compound & symmetry & system & theory & remark & result \\
\hline
Pd$_2$SrBa$_2$ & Pnna & - & ML-r2SCAN meta-GGA & without LO-TO splitting & highest-frequency Γ mode without LO–TO splitting 129 1/cm \\
Sc12CdRuN8 & Pmm2 & (201) surface & ML-r2SCAN meta-GGA & - & γ$_{surf}$ 1.4 J/m² \\
Li(110) on MoSi2(001) (molybdenum disilicide structure) & - & - & ML-r2SCAN+rVV10 & this method failed a lab check & work of interfacial separation per unit area 2.3 J/m² \\
Cr$_8$K$_8$Se$_{21}$S$_7$ & C2/c & - & ML-HSE06 hybrid DFT & - & electronic contribution to the dielectric constant 5.7 \\